Estimates, from a fitted model

For each compound: ML-estimated total thermal conductivity [W/(m K)]; ML-estimated linear thermal expansion coefficient [10⁻⁶/K]
Rb3SrCe3Al2Se10 = 0.77 17.2
GdHSe = 3.3 13.3
Ca1.5Mg0.5Si = 2.3 14.9
Si0.8Au0.2 = 17 9.2
KMn2Ni2F13 = 1.9 20.4
Ba3S4Br2 = 1.1 19.6
AlAs0.04P0.96 = 36 3.6
TlZn2Br5 = 0.55 25.0
LuNi0.84Co0.16Sb = 2.7 11.1
Mg(ZnN)2 = 6.2 13.8
Zr0.6Ti0.4CoSb = 12 8.6
Li2CaMg24Si3Sn10 = 1.8 16.8
RbNa2I3 (No. 62) = 0.78 43.4
KLu(CrO4)2 = 3.1 16.3
Y3SbO7 = 2.0 9.0
InBi1.75Er0.25S4Cl = 0.67 15.3
AgPd2Se3 = 1.1 10.8
AgLaSe2 = 0.9 14.8
Sm3Rh5O12 = 5.5 7.7
CeBiSe2S (No. 129) = 0.69 14.6
Cs3Tl2Cd3Cl15 = 0.64 28.5
AgPSe2 = 0.76 17.9
BBrO = 4.6 26.3
AsNaH2O4 = 1.9 22.4